A fitted model's guesses for materials that may not exist.

ML-r2SCAN+U run on rhombohedral ZnMn2Ti3(AsO4)6 (R3, #146) (remark: without LO-TO splitting) finished: maximum zone-center phonon frequency (no LO-TO splitting) = 979 1/cm
ML-r2SCAN run on monoclinic Al3Ga21O32F8 (Pm, #6) (remark: without LO-TO splitting) finished: maximum zone-center phonon frequency (no LO-TO splitting) = 867 1/cm
ML-r2SCAN run on cubic PdS2 (Pa-3, #205) (remark: without LO-TO splitting) finished: maximum zone-center phonon frequency (no LO-TO splitting) = 472 1/cm
ML-HSE06 run on PbCe2Se4 (I-42d) (remark: without LO-TO splitting) finished: maximum zone-center phonon frequency (no LO-TO splitting) = 173 1/cm
ML-r2SCAN run on monoclinic PdAuTe4 (C2/m, #12) (remark: without LO-TO splitting) finished: maximum zone-center phonon frequency (no LO-TO splitting) = 172 1/cm
ML-PBE0 run on trigonal Ra2YTaO6 (P-3m1, #164) (remark: without LO-TO splitting) finished: maximum zone-center phonon frequency (no LO-TO splitting) = 810 1/cm
ML-r2SCAN+rVV10 run on WMoTeSeS2 (P3m1) (remark: without LO-TO splitting) finished: maximum zone-center phonon frequency (no LO-TO splitting) = 432 1/cm
ML-r2SCAN+U run on monoclinic Ba4FeRe2O12 (Pm, #6) (remark: without LO-TO splitting) finished: maximum zone-center phonon frequency (no LO-TO splitting) = 845 1/cm
ML-PBEsol+U run on Sr3Ta4Co4WO21 (C2/m) (remark: without LO-TO splitting) finished: maximum zone-center phonon frequency (no LO-TO splitting) = 884 1/cm
ML-r2SCAN run on rhombohedral Bi6SeO12 (R-3, #148) (remark: without LO-TO splitting) finished: maximum zone-center phonon frequency (no LO-TO splitting) = 683 1/cm
ML-r2SCAN+rVV10 run on trigonal CrCu3Sb2Te2S8 (P-3m1, #164) (remark: without LO-TO splitting) finished: maximum zone-center phonon frequency (no LO-TO splitting) = 348 1/cm
ML-r2SCAN+rVV10 run on GeSe (P21/m) (remark: without LO-TO splitting) finished: maximum zone-center phonon frequency (no LO-TO splitting) = 223 1/cm
ML-r2SCAN+rVV10 run on trigonal Rb2HfCl6 (P321, #150) (remark: without LO-TO splitting) finished: maximum zone-center phonon frequency (no LO-TO splitting) = 323 1/cm
ML-r2SCAN run on tetragonal SmAl2Bi2ClO7 (P4/mmm, #123) (remark: without LO-TO splitting) finished: maximum zone-center phonon frequency (no LO-TO splitting) = 774 1/cm
ML-r2SCAN+rVV10 run on Rb3BiAs6S12 (P-3) (remark: without LO-TO splitting) finished: maximum zone-center phonon frequency (no LO-TO splitting) = 418 1/cm
ML-r2SCAN+rVV10 run on orthorhombic YOI (Pmmn, #59) (remark: without LO-TO splitting) finished: maximum zone-center phonon frequency (no LO-TO splitting) = 523 1/cm
ML-r2SCAN+D4 run on triclinic BaZr6O13 (P-1, #2) (remark: without LO-TO splitting) finished: maximum zone-center phonon frequency (no LO-TO splitting) = 777 1/cm
ML-r2SCAN+U run on KNa4SrNpPaF12 (P4/nmm) (remark: without LO-TO splitting) finished: maximum zone-center phonon frequency (no LO-TO splitting) = 444 1/cm
ML-r2SCAN run on monoclinic Cl2O5 (P2_1/c, #14) (remark: without LO-TO splitting) finished: maximum zone-center phonon frequency (no LO-TO splitting) = 1247 1/cm
ML-r2SCAN run on orthorhombic Na2Si2O5 (Aem2, #39) (remark: without LO-TO splitting) finished: maximum zone-center phonon frequency (no LO-TO splitting) = 1135 1/cm
ML-r2SCAN run on triclinic BaHf15O31 (P1, #1) (remark: without LO-TO splitting) finished: maximum zone-center phonon frequency (no LO-TO splitting) = 791 1/cm
ML-r2SCAN run on Sm5Sn3Pb2F35 (P21) (remark: without LO-TO splitting) finished: maximum zone-center phonon frequency (no LO-TO splitting) = 634 1/cm
ML-r2SCAN run on Ti7Ga(BO3)6 (R-3) (remark: without LO-TO splitting) finished: maximum zone-center phonon frequency (no LO-TO splitting) = 1276 1/cm
ML-r2SCAN+rVV10 run on orthorhombic RbMgPS4 (P2_12_12_1, #19) (remark: without LO-TO splitting) finished: maximum zone-center phonon frequency (no LO-TO splitting) = 588 1/cm